This document contains no calculations or measurements, only machine-learned estimates of what each named method would give. Some random noise has been added.

What does ML-DFT (r2SCAN) give for the work of separation of CuPd(110) deposited over fluorine impurities at 5.8e14 cm⁻² on PdCoO2(01-12) (remark: not checked against measurements)? 1.1 J/m².
In the ML-DFT (r2SCAN) description of Co(0001) deposited over chlorine at 0.47 monolayer coverage on Si2N2O(110) (remark: not checked against measurements), the relaxed film-substrate work of separation is 0.2 J/m².
For reference, the ML-r2SCAN+rVV10 relaxed interfacial work of separation for Sn(100) in contact with YF3(010) across an interface containing 12.7 atoms/nm² of boron (remark: this method failed a lab check: a work of adhesion's change between two substrates) is 0.3 J/m².
Note that the ML-DFT (r2SCAN) separation energy per unit area (after relaxation, impurity kept on the side that minimizes the energy) for Cu(111) in contact with B-ended TaB2(0001) across an interface containing 6.7 atoms of boron per square nanometre (remark: not checked against measurements) is 2.23 J/m².
Turning to a layer of Sn(100) on a substrate of MoO2(010) with chlorine at a dose of 1.2e15 cm^-2 sandwiched between them (remark: not checked against measurements), the ML-DFT (r2SCAN) relaxed separation work amounts to 0.4 J/m².
Density functional theory with ML-DFT (r2SCAN) puts the interfacial work of separation (both surfaces relaxed, impurity retained by the one that binds it more strongly) for the Ta(110)/Ni2Si(100) boundary decorated with 5.2 atoms of boron per square nanometre (remark: not checked against measurements) at 4.24 J/m².
For Tl(0001)/TiC(001) with 7.4 atoms/nm² of nitrogen between film and substrate (remark: not checked against measurements), the ML-DFT (r2SCAN) work of separation (relaxed, with the impurity staying on whichever surface gives the lower energy) is 0.62 J/m².
Entry for RuAl(110) in contact with LaAlO3(10-14) across an interface containing 1.2e15 atoms/cm² of carbon (remark: this method failed a lab check: a work of adhesion's change between two substrates): ML-r2SCAN+rVV10 interfacial work of separation (both surfaces relaxed, impurity retained by the one that binds it more strongly) = 1.0 J/m².
[ML-r2SCAN+rVV10] The interfacial work of separation for Ag(111) bonded to SrO-ended SrTiO3(001) with oxygen at a coverage of 1 ML in between (remark: this method failed a lab check: a work of adhesion's change between two substrates) is 1.3 J/m².
Evaluating the interfacial work of separation (both surfaces relaxed, impurity retained by the one that binds it more strongly) for an interface holding 1.1e15 atoms/cm² of carbon between Ta(110) and N-ended Ta2N(-12-11) (remark: not checked against measurements) with ML-DFT (r2SCAN) gives 2.89 J/m².
Our ML-r2SCAN+rVV10 estimate of the relaxed separation energy per unit area for In(101) bonded to BaWO4(001) with 11.6 boron atoms per square nanometre in between (remark: this method failed a lab check: a work of adhesion's change between two substrates) is about 0.5 J/m².
Question: For the Pb(001)/NiSi(011) boundary decorated with a sheet density of 9.1e14 nitrogen atoms per cm² (remark: not checked against measurements), what is the relaxed separation energy per unit area in ML-DFT (r2SCAN)? Answer: 0.6 J/m².
The relaxed work of separation (cost per unit area of detaching the film, with the impurity on the more favourable face) obtained with ML-DFT (r2SCAN) for the TiN(001)/N-ended tungsten carbide-structured TaN(10-12) interface after the addition of nitrogen at 0.50 monolayer coverage (remark: not checked against measurements) is 0.75 J/m².
